# Learned estimates of DFT results for possibly hypothetical materials (not simulated directly)

Calculations on FeTi2O5 (C2/c, No. 15) with ML-r2SCAN meta-GGA (remark: without LO-TO splitting) yield a top zone-centre optical mode of 757 1/cm.
With ML-r2SCANh, we obtain for Mg2HgCdS4 (Pmm2) (remark: without LO-TO splitting) a top zone-centre optical mode of 358 1/cm.
With ML-r2SCAN meta-GGA, we obtain for monoclinic Sr2CdWO6 (remark: without LO-TO splitting) a top zone-centre optical mode of 815 1/cm.
With ML-r2SCAN+rVV10, we obtain for EuY2F8 (Cm, No. 8) (remark: without LO-TO splitting) a top zone-centre optical mode of 473 1/cm.
Calculations on Sr2InAlO5 (P21/m, No. 11) with ML-r2SCAN meta-GGA (remark: without LO-TO splitting) yield a top zone-centre optical mode of 815 1/cm.
Calculations on Co2Sm2O5 (P21/m, No. 11) with ML-r2SCAN+U (remark: without LO-TO splitting) yield a top zone-centre optical mode of 655 1/cm.
With ML-r2SCAN+rVV10, we obtain for Sc2TiTe2PS (P21/m) (remark: without LO-TO splitting) a top zone-centre optical mode of 374 1/cm.
Calculations on CsK2SiF7 (P4/mbm) with ML-r2SCAN meta-GGA (remark: without LO-TO splitting) yield a top zone-centre optical mode of 747 1/cm.
Calculations on LaIn3O6 (Ibam) with ML-r2SCAN meta-GGA (remark: without LO-TO splitting) yield a top zone-centre optical mode of 640 1/cm.
With ML-HSE06 hybrid DFT, we obtain for BaLaYTe2S2 (Pnma) (remark: without LO-TO splitting) a top zone-centre optical mode of 296 1/cm.
With ML-r2SCAN+U, we obtain for BiTl3(BO3)4 (R32, No. 155) (remark: without LO-TO splitting) a top zone-centre optical mode of 1262 1/cm.
With ML-r2SCAN meta-GGA, we obtain for BaCaGa4O8 (P-31m, No. 162) (remark: without LO-TO splitting) a top zone-centre optical mode of 824 1/cm.